Estimates from a network trained on simulations for materials that may not exist (not calculations)

Cu3PtSr2As4 in P-4m2
functional: ML-r²SCAN
mean interband ε2 from 800 to 2500 nm: 32